compound & symmetry & functional & conduction-band effective mass [m_0] \\
\hline
K$_2$CsLaBr$_6$ & P2$_1$/c & ML-r²SCAN+rVV10 & 40 \\
C$_6$H$_{16}$Cl$_2$P$_2$Pb & P-1 & ML-r²SCAN+rVV10 & 1.09 \\
ErBH$_6$ & I-4m2 & ML-r²SCAN+rVV10 & 0.55 \\
BaAs$_2$O$_6$ & C2/c & ML-r²SCAN & 0.52 \\
Li(N2H4)2(BH4) & Pca21 & ML-r²SCAN+rVV10 & 1.25 \\
U$_2$Tl$_4$V$_5$Te$_6$O$_{14}$ & I-42m & ML-r²SCAN+U & 8.3 \\
calcium nitride bromide (Ca$_2$NBr) & Fmm2 & ML-r²SCAN & 0.46 \\
C9H7NiS & P-31m & ML-r²SCAN+rVV10 & 4.2 \\
Sb2O3 & R-3c & ML-r²SCAN & 1.00 \\
CeNBr & P4/nmm & ML-r²SCAN+rVV10 & 18.0 \\
Cs$_2$ZnSn & I4$_1$/amd & ML-r²SCAN & 0.68 \\
BaCeTi$_2$O$_6$ & Pmn2$_1$ & ML-r²SCAN+U & 1.34 \\
cadmium tetrahydroborate (Cd(BH$_4$)$_2$) & P4$_2$nm & ML-r²SCAN & 0.64 \\
Cu$_3$Nb$_7$O$_{19}$ & P2$_1$ & ML-r²SCAN+U & 2.58 \\
SiI & C2/m & ML-r²SCAN+rVV10 & 0.33 \\
Na$_2$(CO$_2$)BrCl & Cm & ML-r²SCAN+rVV10 & 0.58 \\
Cr$_2$Ti$_2$O$_7$ & C2/m & ML-r²SCAN+U & 2.8 \\
K$_4$Ba$_2$SnPbCl$_{12}$ & P1 & ML-r²SCAN+rVV10 & 1.86 \\
CsNaC$_2$ & Pnma & ML-r²SCAN & 1.25 \\
LiAgPdF5 & C2/c & ML-r²SCAN & 3.6 \\
Y$_{12}$NbAgS$_4$O$_{20}$ & P-1 & ML-r²SCAN & 2.48 \\
Cs$_2$PbV$_2$O$_7$ & R-3m & ML-r²SCAN & 4.0 \\
Rb$_2$NaInI$_4$ & I23 & ML-r²SCAN+rVV10 & 0.79 \\
H$_{12}$AuC$_{14}$NO & P1 & ML-r²SCAN+rVV10 & 3.3 \\